These calculated values have been blurred a little, so none is exact

| formula | case | functional | binding energy at E_F = the conduction band's bottom [eV] |
|---|---|---|---|
| wurtzite GaN | Mg on Ga's site next to a vacancy of N | approximate HSE06 | 0.68 |